Estimates for ideal, clean interfaces

estimated r2SCAN+rVV10 predicts that bct In (101) grown on orthorhombic CoGe₂ (111) has an ideal work of separation (W_sep) of 1.51 J m⁻². estimated r2SCAN+rVV10 gives Mo₂B (101) (CuAl2 type) with a V (110) overlayer (remark: this method has passed no lab check, and failed one on pairs that react) a separation work of 5.24 J m⁻². estimated r2SCAN+rVV10 gives face-centered cubic Au (100) grown on marcasite-type NiSb₂ (110) an ideal work of separation (W_sep) of 2.14 J m⁻². estimated r2SCAN+rVV10 gives cubic LaPd₃ (111) grown on tetragonal Mo₂N (001) an ideal work of separation (W_sep) of 2.56 J m⁻². estimated r2SCAN+rVV10 predicts that α-Co₂Si (100) grown on tetragonal Ta₂Ni (211) has an ideal work of separation (W_sep) of 5.91 J m⁻². estimated r2SCAN+rVV10 gives Fm-3m Au(111) on Cmc21 Rb2Se3(110) (remark: this method failed a lab check: work of separation) an ideal work of separation (W_sep) of 0.65 J m⁻². estimated r2SCAN+rVV10 predicts that cubic LaZn (110) grown on C-type Dy₂O₃ (110) (remark: this method failed a lab check: work of separation) has an ideal work of separation (W_sep) of 1.93 J m⁻². estimated r2SCAN+rVV10 predicts that P-3m1 Pr2O2Se(0001) on P-3m1 Ac2O3(01-11) has an ideal work of separation (W_sep) of 1.41 J m⁻². estimated r2SCAN+rVV10 predicts that tetragonal PbTiO₃ (100) grown on tetragonal InGaP₂ (001) [zincblende (100)] has an ideal work of separation (W_sep) of 1.31 J m⁻². estimated r2SCAN+rVV10 predicts that hexagonal ScTe (10-13) grown on hexagonal MnTe (0001) (remark: this method failed a lab check: work of separation) has an ideal work of separation (W_sep) of 1.06 J m⁻². estimated r2SCAN+rVV10 gives cubic ThN (111) grown on orthorhombic InI (001) (remark: this method failed a lab check: work of separation) an ideal work of separation (W_sep) of 1.43 J m⁻². estimated r2SCAN+rVV10 gives orthorhombic Y₃Ge₄ (001) grown on tetragonal TaRu (101) an ideal work of separation (W_sep) of 3 J m⁻². estimated r2SCAN+rVV10 predicts that Ti-terminated Ti₃SiC₂ (0001) (312 MAX type) with an Ag (001) overlayer (remark: this method has passed no lab check, and failed one on pairs that react) has a separation work of 3.29 J m⁻². estimated r2SCAN+rVV10 predicts that trigonal PtSe₂ (0001) grown on orthorhombic ZnCl₂ (010) (remark: this method failed a lab check: work of separation) has an ideal work of separation (W_sep) of 0.25 J m⁻². estimated r2SCAN+rVV10 predicts that Pm-3m VTc(111) on Pm-3m TiRu(100) has an ideal work of separation (W_sep) of 4.86 J m⁻². estimated r2SCAN+rVV10 gives P63/mmc Ti(10-11) on P-6m2 WC(11-20) an ideal work of separation (W_sep) of 6.39 J m⁻².